A fitted model's guesses for materials that may not exist (not simulated directly)

[ML-r²SCAN with HSE06 band edges] orthorhombic NaSr5GeSe5 (space group Amm2, no. 38), sodium vacancy defect, defect formation energy minimized over growth conditions (remark: further charges may be stable): defect formation energy E^f for a mid-gap Fermi level = 0.51 eV
[ML-r²SCAN with HSE06 band edges] Ni4B3 on c-BN(001) (remark: this method failed a lab check): E_c − E_F at the interface = 3.11 eV
[ML-r²SCAN with HSE06 band edges] Zr3In/GaN(000-1) (remark: this method failed a lab check): E_c − E_F at the interface = 0.14 eV
[ML-DFT-r2SCAN] triclinic Li3BeTaO5 (space group P-1, no. 2): bulk elastic modulus = 112 GPa
[ML-DFT-r2SCAN] monoclinic LiFeSiO4 (space group Cm, no. 8): static ε_r = 6.8
[ML-DFT-r2SCAN] Mg3Ir on amorphous HfO2 (remark: a learned potential made the glass; this method failed a lab check): EWF = 3.31 eV
[ML-r²SCAN+rVV10] cubic SrCa3Te4 (space group Pm-3m, no. 221), neutral calcium vacancy defect, calcium chemical potential at its upper limit: formation energy E_f = 6.02 eV
[ML-r²SCAN with HSE06 band edges] monoclinic GeIrSe (space group P2_1, no. 4), fluorine substituting for selenium (remark: further charges may be stable): (+1/0) level relative to the valence band maximum = 0.55 eV
[ML-DFT-r2SCAN] orthorhombic Ca2Zn3Si (space group Fmmm, no. 69): bulk elastic modulus = 54 GPa
[ML-PBE0] cubic In2O3 (space group Ia-3, no. 206), zinc substituting for indium (remark: further charges may be stable): (0/-1) level relative to the valence band maximum = 1.26 eV
[ML-r²SCAN+rVV10] tetragonal In3SbF6 (space group P4_2/m, no. 84): average electron effective mass = 0.53 m₀
[ML-r²SCAN+rVV10 with HSE06 band edges] monolayer SnS on Ru(10-10) (remark: this method failed a lab check): E_c − E_F at the interface = 0.50 eV
[ML-DFT-r2SCAN] KV4O10F (space group Cmc21), (100) surface: E_vac − E_VBM = 7.02 eV
[ML-r²SCAN with HSE06 band edges] ZrOS (space group P213), O vacancy (remark: further charges may be stable): (+1/0) level relative to the valence band maximum = 2.27 eV
[ML-DFT-r2SCAN] monoclinic GdY6Ag2Sn16Pd6 (space group P2/m, no. 10): heat of formation = -0.62 eV atom⁻¹
[ML-DFT-r2SCAN] crystalline BeCr on a-ZrO2, with 2 O/nm² at the interface (remark: a learned potential made the glass): ideal work of separation with unrelaxed surfaces = 3.14 J/m2